Cr₂PdTe₆ [P-31m] by ML-r²SCAN+rVV10 -> bulk modulus 45 GPa
amorphous Al36Zn31Sn18In15 oxide by ML-r²SCAN+rVV10 (remark: a learned potential made the glass) -> density 5.2 g/cm³
Ir₂NbTiLu [I-4m2], (001) face by ML-DFT (r2SCAN) -> surface energy 2.0 J/m²
amorphous SiO₂/HfO₂ interface modified by an oxide layer of 50 at.% Ca and 50 at.% V on a cation basis by ML-DFT (r2SCAN) (remark: a learned potential made the glass; this method failed a lab check; the HfO2 is largely crystalline) -> threshold shift -0.46 V
CoScC [P4₂/mmc], neutral vacant carbon site, μ_C at the C-rich limit by ML-DFT (r2SCAN) -> defect formation energy 1.7 eV
Ti₄P₃/Ge(100) by ML-DFT (r2SCAN) -> interface energy 1.1 J/m²
Bi3InAl2Mo2Se13 [P312], (0001) surface by ML-r²SCAN+rVV10 -> ionization potential 5.3 eV
Mn₃SiSe₅ [P-1] by ML-r²SCAN+rVV10 -> mean electron mass 1.5 electron masses
Sc₆NS₂ [C2/m] by ML-DFT (r2SCAN) -> energy of formation -1.4 eV per atom
amorphous Te42Ga30Ge28 oxide by ML-r²SCAN+rVV10 (remark: a learned potential made the glass) -> formation energy -1.5 eV/atom
non-crystalline Ta₁₉Hf₅.₁Si₄.₈Zr₁.₂O₆₉.₈ by ML-DFT (r2SCAN) (remark: a learned potential made the glass) -> static dielectric constant 15
BaAl2O4 [I41] by ML-DFT (r2SCAN) -> static permittivity 11
NbNaK₂O₄ [I-4], (100) face by ML-DFT (r2SCAN) -> surface energy 0.5 J/m²
BaSb₂Te₄ [Fdd2] by ML-r²SCAN+rVV10 -> mean electron mass 0.4 electron masses
two-layer CrO₃ slab by ML-r²SCAN+rVV10 (remark: this method failed a lab check) -> work of separation 0.28 J/m²
ZrOTe [P2₁3] by ML-r²SCAN+U (remark: without LO-TO splitting) -> top optical phonon 482 cm⁻¹